ML-DFT-r2SCAN gives a neutral U vacancy in UPt2Ga in P63/mmc (U-rich) an E_form of 3.6 eV.